Calculated results with some random noise added

[approximate HSE06] wurtzite GaN (space group P63mc), vacancy on the N site beside Be replacing a Ga atom: neutral binding energy = 3.54 eV
[approximate HSE06] anatase TiO2 (space group I41/amd), F on O's site next to F on O's site: binding energy of the complex formed via F_O(+1) + F_O(+1) → F_O–F_O(+2) = -0.23 eV
[approximate HSE06] bixbyite In2O3 (space group Ia-3), N_O-Zn_In pair: binding energy at E_F = the conduction band's bottom = -0.05 eV
[approximate HSE06] h-BN (space group P63/mmc), C_B-C_B pair: 0/-1 thermodynamic level (from VBM) = 5.65 eV
[approximate HSE06] HfZrO4 (space group Pc), complex of substitutional Si on the Hf site and Al substituting for Hf at nearest-neighbour separation, an ordered alloy (remark: the host may rearrange around Al_Hf–Si_Hf(+2); the host may rearrange around Al_Hf(+1)): energy lowering upon pairing, Al_Hf(+1) + Si_Hf(+1) → Al_Hf–Si_Hf(+2) = 0.5 eV
[approximate HSE06] β-Ga2O3, nearest-neighbor pair of Ge replacing a Ga atom and a C atom occupying an O site (remark: the host may rearrange around C_O–Ge_Ga(+7); C_O–Ge_Ga(+7) may not be converged; C_O–Ge_Ga(+5) may not be converged; the host may rearrange around C_O–Ge_Ga(+5)): ε(+7/+5) referenced to the valence band edge = 1.43 eV
[approximate HSE06] monoclinic HfO2 (space group P21/c), nearest-neighbour pair of one F atom in place of a host O atom and Al occupying one Hf site: complex binding energy with E_F at the conduction band's bottom = 0.65 eV
[approximate HSE06] La2O3 (space group P-3m1), tin migration by the interstitial mechanism, hexagonal, charge 0: migration energy (within the (0 0 1) plane) = 0.48 eV
[approximate HSE06] rutile GeO2 (space group P42/mnm), F at an O site paired with a Ge vacancy (remark: F_O–v_Ge can rearrange into a lower defect; v_Ge(-4) may not be converged; v_Ge can rearrange into a lower defect): defect-pair binding energy for F_O(+1) + v_Ge(-4) → F_O–v_Ge(-3) = 2.65 eV
[approximate HSE06] wurtzite AlN (space group P63mc), 1NN complex of the C_N substitutional defect with a single Ca atom replacing Al (remark: C_N–Ca_Al(+4) may not be converged): +4/0 level, VBM-referenced = 0.91 eV
[approximate HSE06] HfSiO4 (space group I41/amd), nearest-neighbor pair of N at an O site and substitutional F on the O sublattice: fixed-charge binding energy (q = +3) = -0.74 eV
[approximate HSE06] monoclinic ZrO2, magnesium replacing a zirconium atom next to scandium on the zirconium site (remark: the host may rearrange around Mg_Zr–Sc_Zr(0); the host may rearrange around Mg_Zr(+1)): pair binding energy (Mg_Zr(+1) + Sc_Zr(-1) → Mg_Zr–Sc_Zr(0)) = 0.58 eV
[approximate HSE06] diamond cubic Si (space group Fd-3m), N_Si-Te_Si complex: binding energy (positive if they attract) (between neutral defects) = 2.92 eV
[approximate r2SCAN] SiO2, K interstitial in charge state +1, α-quartz: rate-limiting migration barrier (along [0 0 1]) = 0.57 eV
[approximate HSE06] 3C-SiC (space group F-43m), nitrogen replacing a carbon atom next to a P_Si substitution: +2/0 level below the conduction band minimum = 0.03 eV
[approximate HSE06] SrTiO3 (space group I4/mcm), migration of interstitial Ta, tetragonal, charge +5: migration barrier (in all three dimensions) = 3.41 eV